Machine-learning estimates for known or invented materials:

With an ML model of a dielectric-dependent hybrid + spin-orbit coupling, we obtain for the β-(In0.125Ga0.875)2O3/β-(Al0.75In0.25)2O3 heterojunction, (001) orientation, at the in-plane lattice constant of β-Al0.25In0.25Ga1.5O3 (remark: this method failed a lab check) an electron barrier from the first layer into the second of 0.9 eV.

With an ML model of a dielectric-dependent hybrid + spin-orbit coupling, we obtain for SrSn0.5Ti0.5O3/SrZr0.25Hf0.75O3 on PbZr0.75Ti0.25O3(001) (remark: this method failed a lab check) an electron barrier from the first layer into the second of 1.0 eV.

Calculations on the β-Al0.75In0.5Ga0.75O3/β-(Al0.75In0.25)2O3 heterojunction, (−201) orientation, at the in-plane lattice constant of β-Al0.75Ga1.25O3 with an ML model of a dielectric-dependent hybrid + spin-orbit coupling (remark: this method failed a lab check) yield an electron barrier from the first layer into the second of 0.8 eV.

Calculations on Ba0.5Sr0.5Zr0.5Hf0.5O3/KTa0.25Sb0.75O3 on PrScO3(001) with an ML model of a dielectric-dependent hybrid + spin-orbit coupling (remark: this method failed a lab check) yield an electron barrier from the first layer into the second of -3.1 eV.

Calculations on the K0.5Ag0.5Nb0.5Sb0.5O3/KNbO3 heterojunction, (001) orientation, at the in-plane lattice constant of Sr0.5Pb0.5SnO3 with an ML model of a dielectric-dependent hybrid + spin-orbit coupling (remark: this method failed a lab check) yield an electron barrier from the first layer into the second of -1.0 eV.

With an ML model of a dielectric-dependent hybrid + spin-orbit coupling, we obtain for La0.5Y0.5Al0.75Sc0.25O3/BiAl0.25Sc0.75O3 on SrGeO3(001) (remark: this method failed a lab check) an electron barrier from the first layer into the second of -2.2 eV.

With an ML model of a dielectric-dependent hybrid + spin-orbit coupling, we obtain for the Ca0.5Pb0.5Zr0.25Ti0.75O3/Ba0.5Pb0.5HfO3 heterojunction, (001) orientation, at the in-plane lattice constant of PbSnO3 (remark: this method failed a lab check) an electron barrier from the first layer into the second of 1.2 eV.

Calculations on the K0.5Ag0.5SbO3/SrHfO3 heterojunction, (001) orientation, at the in-plane lattice constant of KTaO3 with an ML model of a dielectric-dependent hybrid + spin-orbit coupling (remark: this method failed a lab check) yield an electron barrier from the first layer into the second of 3.9 eV.

With an ML model of a dielectric-dependent hybrid + spin-orbit coupling, we obtain for the Sr0.5Ca0.5TiO3/SrHf0.25Ti0.75O3 heterojunction, (001) orientation, at the in-plane lattice constant of LSAT (remark: this method failed a lab check) an electron barrier from the first layer into the second of -0.1 eV.

With an ML model of a dielectric-dependent hybrid + spin-orbit coupling, we obtain for the β-Al0.5In0.5GaO3/β-Ga2O3 heterojunction, (−201) orientation, at the in-plane lattice constant of β-Al0.75In0.5Ga0.75O3 (remark: this method failed a lab check) an electron barrier from the first layer into the second of -0.2 eV.

With an ML model of a dielectric-dependent hybrid + spin-orbit coupling, we obtain for the β-Al0.25In0.5Ga1.25O3/β-(Al0.75In0.25)2O3 heterojunction, (001) orientation, at the in-plane lattice constant of β-AlIn0.25Ga0.75O3 (remark: this method failed a lab check) an electron barrier from the first layer into the second of 1.0 eV.

Calculations on the SrHf0.75Ti0.25O3/KTaO3 heterojunction, (001) orientation, at the in-plane lattice constant of PbZr0.5Hf0.5O3 with an ML model of a dielectric-dependent hybrid + spin-orbit coupling (remark: this method failed a lab check) yield an electron barrier from the first layer into the second of -1.0 eV.

With an ML model of a dielectric-dependent hybrid + spin-orbit coupling, we obtain for β-In0.5Ga1.5O3/β-Al1.25In0.5Ga0.25O3 on β-Ga2O3(−201) (remark: this method failed a lab check) an electron barrier from the first layer into the second of 0.8 eV.

Calculations on KNb0.75Sb0.25O3/AgNbO3 on SrSn0.75Ti0.25O3(001) with an ML model of a dielectric-dependent hybrid + spin-orbit coupling (remark: this method failed a lab check) yield an electron barrier from the first layer into the second of -0.1 eV.

Calculations on the Ca0.5Pb0.5Sn0.75Ti0.25O3/LaInO3 heterojunction, (001) orientation, at the in-plane lattice constant of NdScO3 with an ML model of a dielectric-dependent hybrid + spin-orbit coupling (remark: this method failed a lab check) yield an electron barrier from the first layer into the second of 0.6 eV.

With an ML model of a dielectric-dependent hybrid + spin-orbit coupling, we obtain for the β-AlGaO3/β-(Al0.375Ga0.625)2O3 heterojunction, (−201) orientation, at the in-plane lattice constant of β-AlIn0.25Ga0.75O3 (remark: this method failed a lab check) an electron barrier from the first layer into the second of -0.3 eV.

With an ML model of a dielectric-dependent hybrid + spin-orbit coupling, we obtain for the Sr0.5Pb0.5SnO3/CaSnO3 heterojunction, (001) orientation, at the in-plane lattice constant of NaTaO3 (remark: this method failed a lab check) an electron barrier from the first layer into the second of 0.4 eV.

With an ML model of a dielectric-dependent hybrid + spin-orbit coupling, we obtain for the NaNbO3/LaAlO3 heterojunction, (001) orientation, at the in-plane lattice constant of GdScO3 (remark: this method failed a lab check) an electron barrier from the first layer into the second of 2.1 eV.

Calculations on the SrZrO3/PbSnO3 heterojunction, (001) orientation, at the in-plane lattice constant of PbHfO3 with an ML model of a dielectric-dependent hybrid + spin-orbit coupling (remark: this method failed a lab check) yield an electron barrier from the first layer into the second of -1.9 eV.

Calculations on the β-Ga2O3/β-(Al0.625Ga0.375)2O3 heterojunction, (010) orientation, at the in-plane lattice constant of β-In0.25Ga1.75O3 with an ML model of a dielectric-dependent hybrid + spin-orbit coupling (remark: this method failed a lab check) yield an electron barrier from the first layer into the second of 1.2 eV.

Calculations on BaSn0.25Ti0.75O3/SrSnO3 on KTa0.5Nb0.5O3(001) with an ML model of a dielectric-dependent hybrid + spin-orbit coupling (remark: this method failed a lab check) yield an electron barrier from the first layer into the second of 0.4 eV.

Calculations on β-Al0.5Ga1.5O3/β-Al1.25Ga0.75O3 on β-Ga2O3(−201) with an ML model of a dielectric-dependent hybrid + spin-orbit coupling (remark: this method failed a lab check) yield an electron barrier from the first layer into the second of 0.7 eV.

With an ML model of a dielectric-dependent hybrid + spin-orbit coupling, we obtain for the Ba0.5Pb0.5TiO3/SrZrO3 heterojunction, (001) orientation, at the in-plane lattice constant of NdGaO3 (remark: this method failed a lab check) an electron barrier from the first layer into the second of 2.0 eV.

With an ML model of a dielectric-dependent hybrid + spin-orbit coupling, we obtain for LaSc0.75Lu0.25O3/KTa0.25Sb0.75O3 on LaScO3(001) (remark: this method failed a lab check) an electron barrier from the first layer into the second of -4.0 eV.